Estimated by a model fitted to DFT

## I41md NbP(001) on R-3m BaTiF6(01-12)
surrogate r²SCAN+rVV10 results
remark: this method failed a lab check: work of separation
work of separation: 1.07 J/m²

## TiW(111) (Fd-3m) [bcc (111)] deposited on Ti₆Ge₅(011) (Ibam)
surrogate r²SCAN+rVV10 results
work of separation: 3.6 J/m²

## cadmium telluride (110) (F-43m) deposited on K₃OI(110) (Pm-3m)
surrogate r²SCAN+rVV10 results
work of separation: 0.24 J/m²

## R-3m LiPb(10-11) on R-3c AlF3(10-14)
surrogate r²SCAN+rVV10 results
remark: this method failed a lab check: work of separation
work of separation: 0.88 J/m²

## ScPt₃(111) (Pm-3m) deposited on scandium trialuminide (111) (Pm-3m)
surrogate r²SCAN+rVV10 results
work of separation: 4.33 J/m²

## F-43m AlAs(100) on Pnma SrZnO2(001)
surrogate r²SCAN+rVV10 results
work of separation: 1.95 J/m²

## cobalt distannide (101) (I4/mcm) deposited on dicalcium silicate (100) (Pnma)
surrogate r²SCAN+rVV10 results
remark: this method failed a lab check: work of separation
work of separation: 0.61 J/m²

## Pnma Sr2Si(100) on Cmc21 Si2N2O(110)
surrogate r²SCAN+rVV10 results
work of separation: 2.54 J/m²

## Pm(0001) (P6₃/mmc) deposited on dinickel boride (211) (I4/mcm)
surrogate r²SCAN+rVV10 results
work of separation: 3.72 J/m²

## tin(100) (I4₁/amd) deposited on yttrium platinum antimonide (110) (F-43m)
surrogate r²SCAN+rVV10 results
remark: this method failed a lab check: work of separation
work of separation: 1.38 J/m²

## P6/mmm LaGa2(0001) on Fm-3m CaF2(111)
surrogate r²SCAN+rVV10 results
remark: this method failed a lab check: work of separation
work of separation: 0.56 J/m²

## P4/mmm FePt(001) on P6/mmm YGa2(0001)
surrogate r²SCAN+rVV10 results
work of separation: 3.63 J/m²